Al0.63Ti0.18Hf0.13Te0.06O1.69 glass
functional: ML-DFT-r2SCAN
remark: a learned potential made the glass
dielectric constant κ (static): 13.2

TeMo8Se12S3 in I4122, (001) face, from the bulk band edges
functional: ML-r2SCAN+rVV10
ionization energy: 5.31 eV

Mn4MgBa2KAs5 in P4mm
functional: ML-HSE06 with spin-orbit coupling
estimated E_gap: 1.01 eV

ReSi/6H-SiC (0001) interface
functional: ML-r2SCAN with HSE06 band edges
remark: this method failed a lab check
n-type SBH: 1.03 eV

V2TaO6 in P42/mnm
functional: ML-r2SCAN+U and HSE06
optical permittivity ε_opt: 6.59

ScGe on diamond(001)
functional: ML-DFT-r2SCAN
γ_int: 3.12 J/m2

Co2Hf in Fd-3m
functional: ML-DFT-r2SCAN
estimated E_gap: 0.00 eV

IrO2 (101) on Bi2O2Se (103)
functional: ML-r2SCAN+rVV10 with HSE06 band edges
remark: this method failed a lab check
n-type SBH: -0.14 eV

SrZnGe2 in P21/m
functional: ML-r2SCAN+rVV10
incompressibility: 60 GPa

Ag(001) on K-ended KMgF3(001) (cubic perovskite structure)
functional: ML-r2SCAN+rVV10
remark: this method failed a lab check
ideal work of separation: 0.30 J/m2

SnAlLa5BaN2 in P4/mmm
functional: ML-DFT-r2SCAN
shear modulus μ: 36.2 GPa

junction between GaP0.625Sb0.375 and InP, (001) orientation, at the in-plane lattice constant of GaAs
functional: ML-HSE06 + spin-orbit coupling
remark: this method failed a lab check
CBO (InP − GaP0.625Sb0.375): -0.50 eV

Na2Ti5AlCr2B13 in P1
functional: ML-DFT-r2SCAN
intrinsic resistivity at 300 K: 34.8 micro-ohm cm

silicon aluminum yttrium oxynitride glass (Al/(Si+Al+Y) = 0.28, Y/(Si+Al+Y) = 0.14, N/(N+O) = 0.9)
functional: ML-DFT-r2SCAN
remark: a learned potential made the glass
dielectric constant κ (static): 11.1

RuSi in P213, substitutional phosphorus on the silicon site
functional: ML-r2SCAN with HSE06 band edges
remark: further charges may be stable
acceptor level (0/-) above Ev: 0.74 eV

junction between In0.25Ga0.75As and In0.3125Al0.6875As0.5Sb0.5, (001) orientation, at the in-plane lattice constant of AlAs0.25Sb0.75
functional: ML-HSE06 + spin-orbit coupling
remark: this method failed a lab check
VBO (In0.25Ga0.75As − In0.3125Al0.6875As0.5Sb0.5): 0.14 eV